Compound & Functional & Remark & Work of separation [J/m²] \\
\hline
Al(111) deposited on Sr-terminated SrHfO$_3$(010) (orthorhombic perovskite structure) & ML-r2SCAN+rVV10 & this method failed a lab check & 1.00 \\
Ni(111) on RhSi(110) (FeSi structure) & ML-r2SCAN+rVV10 & this method failed a lab check & 3.71 \\
Ni(001) deposited on VB(111) (CrB structure) & ML-r2SCAN+rVV10 & this method failed a lab check & 5.09 \\
Na(110) on MgF2(101) (rutile structure) & ML-r2SCAN+rVV10 & this method failed a lab check & 0.39 \\
Au(001) on Ti-ended Ti5Si3(0001) (Mn5Si3 structure) & ML-r2SCAN+rVV10 & this method failed a lab check & 3.50 \\
CuAu(101) deposited on LaAlO$_3$(10−10) (rhombohedral perovskite structure) & ML-r2SCAN+rVV10 & this method failed a lab check & 0.86 \\
Ga(010) on La2SiO5(−101) (X1 oxyorthosilicate structure) & ML-r2SCAN+rVV10 & this method failed a lab check & 0.84 \\
RuAl(110) deposited on Ta$_2$C(0001) (anti-CdI2 structure) & ML-r2SCAN+rVV10 & this method failed a lab check & 5.36 \\
Pd(001) deposited on RuB$_2$(110) (ruthenium diboride structure) & ML-r2SCAN+rVV10 & this method failed a lab check & 4.21 \\
W(110) deposited on SrMoO$_4$(001) (scheelite structure) & ML-r2SCAN+rVV10 & this method failed a lab check & 1.58 \\
Cu(111) deposited on La$_2$SiO$_5$(100) (X1 oxyorthosilicate structure) & ML-r2SCAN+rVV10 & this method failed a lab check & 0.91 \\
Cu(001) deposited on TiSi$_2$(111) (C49 structure) & ML-r2SCAN+rVV10 & this method failed a lab check & 2.85 \\
Au(111) deposited on Ti-terminated Ti$_2$SC(0001) (211 MAX structure) & ML-r2SCAN+rVV10 & this method failed a lab check & 4.22 \\
Ga(010) deposited on IrO$_2$(110) (rutile structure) & ML-r2SCAN+rVV10 & this method failed a lab check & 2.67 \\
Re(0001) deposited on Y$_2$SiO$_5$(−111) (X2 oxyorthosilicate structure) & ML-r2SCAN+rVV10 & this method failed a lab check & 1.31 \\
Pd(111) on Ta2O5(100) (B-type pentoxide structure) & ML-r2SCAN+rVV10 & this method failed a lab check & 1.07 \\
Cu(111) deposited on GaPO$_4$(01−12) (berlinite structure) & ML-r2SCAN+rVV10 & this method failed a lab check & 0.87 \\
Sn(100) on OsO2(110) (rutile structure) & ML-r2SCAN+rVV10 & this method failed a lab check & 1.83 \\
Ta(110) on W2C(111) (ζ-Fe2N structure) & ML-r2SCAN+rVV10 & this method failed a lab check & 4.61 \\
Zn(0001) deposited on AlF$_3$(01−12) (rhombohedral trifluoride structure) & ML-r2SCAN+rVV10 & this method failed a lab check & 0.27 \\
Ru(0001) on CdF2(111) (fluorite structure) & ML-r2SCAN+rVV10 & this method failed a lab check & 1.03 \\
W(110) deposited on Sr-terminated SrMoO$_3$(001) (cubic perovskite structure) & ML-r2SCAN+rVV10 & this method failed a lab check & 1.46 \\
Ag(111) deposited on YF$_3$(111) (β-YF3 structure) & ML-r2SCAN+rVV10 & this method failed a lab check & 0.47 \\
Re(0001) deposited on LiAlO$_2$(100) (γ-LiAlO2 structure) & ML-r2SCAN+rVV10 & this method failed a lab check & 0.69 \\